Estimates, from a fitted model

# ML-estimated static dielectric constant
Li6Y2Mo6Cl2O23 = 7.6
CdNbO2N = 38.1
K3Sb0.98O0.02 = 9.8
Ti0.25Ir0.0625Zr0.1875Hf0.25Sn0.25O2 = 32.1
Rb2Li8Mo3PtO16 = 7.7
In4MoSeS7 = 16.0
Sr2Cr2S5 = 14.9
Ho3VN4O = 20.2
Sr2HfSnO6 = 18.8
PrH3N2 = 14.6
Sr4TiSe8Ir = 16.6
CaIrSe3 = 17.2
GeTa2S6 = 43.4